Estimates, from a fitted model

For each compound: ML-estimated formation enthalpy [eV/atom]; ML-estimated volume per atom [Å³ per atom]; ML-estimated Hill shear modulus [GPa]; ML-estimated highest Γ-point phonon frequency [cm⁻¹]; ML-estimated thermal conductivity [W/(m K)]
Ce3WN6, -1.43 14.2 71 864 5.3
Cs2Ba4As4Se11, -1.22 33 11 280 0.59
Bi14Mo5O36, -1.59 14.7 34 914 1.3
Na3Cl3O10, -0.75 14.0 14 1040 1.8
K6Pd2Se7O22, -1.29 16.9 12 861 1.5
Ce4IrS8, -2.00 23 36 332 1.3
NaLiVHO3, -2.07 10.4 35 1644 2.5
LiScSn3O8, -2.36 11.7 72 771 4.3
Al0.73Sc0.27N, -1.71 11.1 100 787 11
Cs2RbLaCl6, -2.45 39 7.2 256 0.65
FeAg2SiS4, -0.56 20 20 507 0.78
Fe1.9899Zn0.0201Mn0.98O4, -1.83 10.9 56 626 7.3
LiC3, 0.05 10.0 40 2033 24
K4Mn3Cl10, -1.94 26 13 261 1.3
K2P2PdO7, -2.27 15.3 17 1144 2.8
BaH4Cl2Se2, -1.02 20 8 2232 0.9
Cs2Se, -1.32 44 5.8 102 0.78
Cs5CeI2Cl10, -1.98 37 5.7 273 0.46
Tl2CoO2, -0.86 18.2 17 534 3.1
Cd4Si2O7F2 (space group P21/c), -2.31 12.6 39 978 2.7
NaAs2, -0.32 25 13 269 1.3
WIn2, 0.17 21 52 204 12
Ta6Ge5, -0.38 16.4 100 297 8
Cs3Dy2Br8.08I0.92, -2.14 38 8.0 197 0.37
WIn3, 0.14 21 51 194 5.3
SnCl4, -1.07 32 4.6 402 1.3
CuPd3, -0.08 14.1 49 226 80
VIn2, -0.02 20 46 234 3.4
TbSCl (space group R-3m), -2.49 26 21 311 2.1
Bi3Ir (space group Pnma), -0.11 27 29 161 3.0
Fe0.92Yb0.08S1.33, -0.70 16.8 33 405 3.1
Ag0.95Cd0.05, 0.00 17.2 30 171 260